Approximate values from a learned model for real and hypothetical materials:

[ML-r²SCAN] U2Zn2Ge in P41212, (110) surface: WF = 3.64 eV
[ML-HSE06 + SOC] interface of AlSb with In0.4375Ga0.5625Sb, (001) orientation, at the in-plane lattice constant of GaSb (remark: this method failed a lab check): E_c(In0.4375Ga0.5625Sb) - E_c(AlSb) = -0.56 eV
[ML-r²SCAN] Ca3MgTi3S9O38 in R3c, at 300 K: isotopically pure lattice thermal conductivity = 0.86 W/(m·K)
[ML-r2SCAN+rVV10] single-layer Sb2Te3 on a CuZn(110) electrode: unrelaxed interfacial cleavage energy = 0.82 J/m²
[ML-r2SCAN+rVV10] single-layer SnSe2 on a W(110) electrode: unrelaxed interfacial cleavage energy = 6.30 J/m²
[ML-r2SCAN+U] Ni2Y2O5 in C2/c, (011) surface plane, from the bulk band edges: ionisation energy = 5.36 eV
[ML-r2SCAN+rVV10] CuPd(110) on Ni2Si(210) (Co2Si structure) (remark: this method failed a lab check): separation work = 3.66 J/m²
[an ML model of a dielectric-dependent hybrid + SOC] K0.5Na0.5SbO3/KTa0.25Sb0.75O3 on PbSnO3(001) (remark: this method failed a lab check): E_c(KTa0.25Sb0.75O3) - E_c(K0.5Na0.5SbO3) = 0.78 eV
[ML-HSE] a-Y–Si–O–N (22.9 at.% Y, 17.3 at.% Si, 41.9 at.% O and 18 at.% N) (remark: a learned potential made the glass): predicted band gap E_g including band-tail states = 4.25 eV
[ML-r²SCAN] BaSrMgN2 in P-1, (010) surface: ionisation energy = 1.90 eV
[ML-r²SCAN] Fe2SrTe4 in I4/m: G = 10.4 GPa
[ML-HSE] NaSi2As3 in P42/nmc: predicted VBM–CBM gap = 0.99 eV